These notes report only estimates from a machine-learned model of what the named methods would give, not calculations or measurements. Some random noise has been added.

Estimated binding energy (cost of moving the two defects far apart, all species neutral) for a complex of a single Hf atom replacing Ti and a single Na interstitial at nearest-neighbour separation in TiO2 (P42/mnm) (ML-predicted HSE06): 0.9 eV.
This section concerns a vacancy on the W sublattice next to an extra Li atom on the monolayer in monolayer WSe2, whose binding energy (neutral pair relative to its separate neutral parts, positive if bound) in ML-predicted HSE06 is 2.81 eV.
In ML-predicted HSE06, the pair binding energy (energy of the isolated neutral defects minus that of the neutral pair) associated with a defect pair in zircon, ZrSiO4 with Ca on the Zr sublattice next to Te at a site normally held by O is about 2.8 eV.
With exchange and correlation described by ML-predicted HSE06, the neutral complex binding energy for monolayer WS2 containing a single S vacancy and Ru at a site normally held by W as nearest neighbours is 1.3 eV.
Result for a complex of one B atom in an interstitial position and Zn at an interstitial site at nearest-neighbour separation in diamond, ML-predicted HSE06 level, binding energy (energy released when two neutral defects form a neutral pair): 3.86 eV.
ML-predicted HSE06 puts the neutral-pair binding energy for Ge occupying one Mo site paired with a vacancy on the Se sublattice at nearest-neighbour distance in monolayer MoSe2 at 2.34 eV.
Evaluating the neutral complex binding energy for Zr at a site normally held by Ga in the first coordination shell of a vacant O site in β-Ga2O3 with ML-predicted HSE06 gives about -0.5 eV.
Checked the ML-predicted HSE06 association energy (energy released on pairing, with all species neutral) for the Ru interstitial and the B interstitial side by side in zinc-blende CdTe and got 3.3 eV.
Density functional theory with ML-predicted HSE06 puts the binding energy (separated minus paired, all defects neutral) for the nearest-neighbour configuration of the N_i defect and the Pd_Hf substitutional defect in polar orthorhombic HfO2 at 2.52 eV.
For the binding energy (drop in energy from two distant neutral defects to one neutral pair) for one Cd atom in place of a host In atom and an extra Ag atom between lattice sites on neighbouring sites in InP, the ML-predicted HSE06 value is about 1.03 eV.
Next is the first-neighbour pair formed by Al at an interstitial site and the Hf-on-Si substitution in α-quartz SiO2, where ML-predicted HSE06 puts the binding energy (neutral pair relative to its separate neutral parts, positive if bound) at 2.0 eV.
Evaluating the binding energy (energy released when two neutral defects form a neutral pair) for monolayer MoTe2 in which the Te monovacancy has captured one Ta atom adsorbed on the sheet with ML-predicted HSE06 gives 1.3 eV.
In this work, the neutral-state binding energy for the Sb_O substitutional defect directly beside substitutional Se on the O site in La2O3 at the ML-predicted HSE06 level is about -0.60 eV.
The entry for the B-on-W substitution paired with an extra Ag atom on the monolayer at nearest-neighbour distance in monolayer WSe2 (remark: all defects neutral) records the ML-predicted HSE06 pairwise binding energy as 2.2 eV.
Note on monolayer MoS2 with one Co atom adsorbed on the sheet sitting right next to an extra vanadium atom on the monolayer (remark: all defects neutral): defect-pair binding energy with ML-predicted HSE06 is 2.3 eV.
Within ML-predicted HSE06, the neutral-state binding energy for a complex of the Ru_i defect and Ca on the C sublattice at nearest-neighbour separation in C (Fd-3m) comes to 8.6 eV.
The binding energy (separated minus paired, all defects neutral) that ML-predicted HSE06 assigns to Ni at an interstitial site and an extra Fe atom between lattice sites on neighbouring sites in ZnO is 1.60 eV.
